Learned estimates of DFT results

interface between Fe (110) and calcium hexaboride-type YB6 (111) by ML-r2SCAN+rVV10 (remark: this method failed a lab check) => reversible work per unit area to separate the interface into two free surfaces 3.11 J/m2